Approximate values from a learned model:

When CuZn(110) on a FeB-type TiB(101) substrate is calculated with ML-r2SCAN+rVV10, the spacing is 1.56 Å.
We ran ML-r2SCAN+rVV10 on Pb(111) on a thortveitite-type Sc₂Si₂O₇(111) substrate and found that its spacing is 2.73 Å.
We ran ML-r2SCAN+rVV10 on CuAu(101) on a C(001) (diamond type) substrate and found that its spacing is 1.92 Å.
We ran ML-r2SCAN+rVV10 on CuPd(110) on TiSi-ended Ti5Si3(0001) (Mn5Si3 structure) and found that its spacing is 1.75 Å.
We ran ML-r2SCAN+rVV10 on Sn(100) on a Ti-terminated aluminium diboride-type TiB₂(0001) substrate and found that its spacing is 2.32 Å.
We ran ML-r2SCAN+rVV10 on Sb(0001) on YAlO3(100) (orthorhombic perovskite structure) and found that its spacing is 2.58 Å.
When Zn(0001) on a berlinite-type GaPO₄(011̄2) substrate is calculated with ML-r2SCAN+rVV10, the spacing is 2.30 Å.
We ran ML-r2SCAN+rVV10 on Ru(0001) on a Ti-terminated 211 MAX-type Ti₂AlC(0001) substrate and found that its spacing is 2.25 Å.
We ran ML-r2SCAN+rVV10 on Ta(110) on Pt2Si(101) (ThH2 structure) and found that its spacing is 2.06 Å.
We ran ML-r2SCAN+rVV10 on Ru(0001) on a B-terminated aluminium diboride-type AlB₂(101̄4) substrate and found that its spacing is 1.62 Å.
When K(110) on a rhombohedral trifluoride-type AlF₃(011̄2) substrate is calculated with ML-r2SCAN+rVV10, the spacing is 1.32 Å.
When La(001) on Mg-ended KMgF3(001) (cubic perovskite structure) is calculated with ML-r2SCAN+rVV10, the spacing is 2.68 Å.
When Ru(0001) on Sr-ended SrVO3(001) (cubic perovskite structure) is calculated with ML-r2SCAN+rVV10, the spacing is 3.21 Å.
We ran ML-r2SCAN+rVV10 on Ir(111) on WSi-ended W5Si3(110) (W5Si3 structure) and found that its spacing is 1.92 Å.
We ran ML-r2SCAN+rVV10 on Cd(0001) on a FeSi-type CoSi(110) substrate and found that its spacing is 1.89 Å.
We ran ML-r2SCAN+rVV10 on RuAl(110) on C-ended W2C(110) (ζ-Fe2N structure) and found that its spacing is 1.69 Å.
We ran ML-r2SCAN+rVV10 on Cr(110) on a MnP-type PtSi(111) substrate and found that its spacing is 1.86 Å.
When Y(0001) on a Fe2P-type Pd₂Si(112̄1) substrate is calculated with ML-r2SCAN+rVV10, the spacing is 1.99 Å.
We ran ML-r2SCAN+rVV10 on AgMg(110) on a Ca-terminated orthorhombic perovskite-type CaTiO₃(010) substrate and found that its spacing is 2.48 Å.
When Ta(110) on an Al-terminated 211 MAX-type Ta₂AlC(0001) substrate is calculated with ML-r2SCAN+rVV10, the spacing is 2.30 Å.
We ran ML-r2SCAN+rVV10 on Cu(111) on Al-ended Ta2AlC(0001) (211 MAX structure) and found that its spacing is 2.07 Å.
When CuAu(101) on PdCoO2(01−12) (delafossite structure) is calculated with ML-r2SCAN+rVV10, the spacing is 1.90 Å.
We ran ML-r2SCAN+rVV10 on Zr(0001) on ScPO4(100) (zircon structure) and found that its spacing is 1.81 Å.
When Ag(111) on an andalusite-type Al₂SiO₅(101) substrate is calculated with ML-r2SCAN+rVV10, the spacing is 2.03 Å.
We ran ML-r2SCAN+rVV10 on Cr(110) on Al-ended AlB2(10−14) (aluminium diboride structure) and found that its spacing is 1.73 Å.
We ran ML-r2SCAN+rVV10 on W(110) on a Zr-terminated aluminium diboride-type ZrB₂(0001) substrate and found that its spacing is 2.56 Å.
We ran ML-r2SCAN+rVV10 on TiN(001) on B-ended ScB2(11−21) (aluminium diboride structure) and found that its spacing is 1.87 Å.
We ran ML-r2SCAN+rVV10 on CoAl(110) on a spinel-type MgAl₂O₄(001) substrate and found that its spacing is 2.30 Å.
When In(101) on a Ca-terminated orthorhombic perovskite-type CaSnO₃(010) substrate is calculated with ML-r2SCAN+rVV10, the spacing is 2.68 Å.
We ran ML-r2SCAN+rVV10 on Ga(010) on La2SiO5(−101) (X1 oxyorthosilicate structure) and found that its spacing is 1.78 Å.
We ran ML-r2SCAN+rVV10 on Pd(111) on B-ended VB2(0001) (aluminium diboride structure) and found that its spacing is 1.92 Å.
We ran ML-r2SCAN+rVV10 on Au(111) on a rock salt-type TiN(110) substrate and found that its spacing is 2.37 Å.